Learned estimates of DFT results for real and hypothetical materials (not simulated directly):

Q: What does ML-r2SCAN+rVV10 give for Na(110) on ZrSiO4(101) (zircon structure) (remark: this method failed a lab check)?
A: The W_sep is 1.05 J m⁻².

Q: What does ML-r2SCAN+rVV10 give for the palladium(001)–hafnium oxide (101) (tetragonal zirconia structure) interface (remark: this method failed a lab check)?
A: The W_sep is 1.35 J m⁻².

Task: estimate the ML-r2SCAN+rVV10 result for the gallium(010)–titanium disilicide (111) (C54 structure) interface (remark: this method failed a lab check).
Answer: W_sep 1.74 J m⁻²

Task: estimate the ML-r2SCAN+rVV10 result for the copper(001)–Al-terminated Ta2AlC(0001) (211 MAX structure) interface (remark: this method failed a lab check).
Answer: W_sep 3.73 J m⁻²

Q: What does ML-r2SCAN+rVV10 give for the osmium(0001)–MoSi-terminated pentamolybdenum trisilicide (110) (W5Si3 structure) interface (remark: this method failed a lab check)?
A: The W_sep is 5.17 J m⁻².

Task: estimate the ML-r2SCAN+rVV10 result for the rhodium(001)–Ca-terminated calcium titanate (010) (orthorhombic perovskite structure) interface (remark: this method failed a lab check).
Answer: W_sep 1.36 J m⁻²

Q: What does ML-r2SCAN+rVV10 give for the lead(111)–potassium chloride (110) (rock salt structure) interface (remark: this method failed a lab check)?
A: The W_sep is 0.24 J m⁻².

Q: What does ML-r2SCAN+rVV10 give for Bi(0001) on B-ended TiB2(0001) (aluminium diboride structure) (remark: this method failed a lab check)?
A: The W_sep is 1.45 J m⁻².

Task: estimate the ML-r2SCAN+rVV10 result for the antimony(0001)–aluminum fluoride (10−10) (rhombohedral trifluoride structure) interface (remark: this method failed a lab check).
Answer: W_sep 0.19 J m⁻²

Task: estimate the ML-r2SCAN+rVV10 result for Bi(0001) on La2SiO5(100) (X1 oxyorthosilicate structure) (remark: this method failed a lab check).
Answer: W_sep 0.40 J m⁻²

Task: estimate the ML-r2SCAN+rVV10 result for the CuPd(110)–strontium oxide (110) (rock salt structure) interface (remark: this method failed a lab check).
Answer: W_sep 1.53 J m⁻²

Task: estimate the ML-r2SCAN+rVV10 result for the iron(110)–osmium diboride (210) (ruthenium diboride structure) interface (remark: this method failed a lab check).
Answer: W_sep 4.12 J m⁻²

Task: estimate the ML-r2SCAN+rVV10 result for Sb(0001) on AlN(10−10) (wurtzite structure) (remark: this method failed a lab check).
Answer: W_sep 0.64 J m⁻²

Task: estimate the ML-r2SCAN+rVV10 result for the magnesium(0001)–yttrium orthovanadate (100) (zircon structure) interface (remark: this method failed a lab check).
Answer: W_sep 0.86 J m⁻²

Task: estimate the ML-r2SCAN+rVV10 result for the niobium(110)–B-terminated aluminum diboride (0001) (aluminium diboride structure) interface (remark: this method failed a lab check).
Answer: W_sep 5.46 J m⁻²

Task: estimate the ML-r2SCAN+rVV10 result for CuAu(101) on Y2SiO5(001) (X2 oxyorthosilicate structure) (remark: this method failed a lab check).
Answer: W_sep 0.89 J m⁻²

Q: What does ML-r2SCAN+rVV10 give for the rhodium(111)–titanium carbide (110) (rock salt structure) interface (remark: this method failed a lab check)?
A: The W_sep is 5.29 J m⁻².

Task: estimate the ML-r2SCAN+rVV10 result for the silver(111)–molybdenum trioxide (100) (molybdite structure) interface (remark: this method failed a lab check).
Answer: W_sep 0.71 J m⁻²

Task: estimate the ML-r2SCAN+rVV10 result for the nickel(111)–ditantalum silicide (101) (CuAl2 structure) interface (remark: this method failed a lab check).
Answer: W_sep 4.69 J m⁻²

Q: What does ML-r2SCAN+rVV10 give for Cu(001) on Pt2Si(112) (ThH2 structure) (remark: this method failed a lab check)?
A: The W_sep is 3.18 J m⁻².

Task: estimate the ML-r2SCAN+rVV10 result for the sodium(110)–sodium chloride (001) (rock salt structure) interface (remark: this method failed a lab check).
Answer: W_sep 0.19 J m⁻²

Task: estimate the ML-r2SCAN+rVV10 result for the AgMg(110)–aluminum fluoride (10−10) (rhombohedral trifluoride structure) interface (remark: this method failed a lab check).
Answer: W_sep 0.55 J m⁻²

Q: What does ML-r2SCAN+rVV10 give for the tungsten(110)–Pb-terminated lead titanate (100) (tetragonal perovskite structure) interface (remark: this method failed a lab check)?
A: The W_sep is 1.28 J m⁻².

Task: estimate the ML-r2SCAN+rVV10 result for W(110) on Sn-ended CaSnO3(010) (orthorhombic perovskite structure) (remark: this method failed a lab check).
Answer: W_sep 3.20 J m⁻²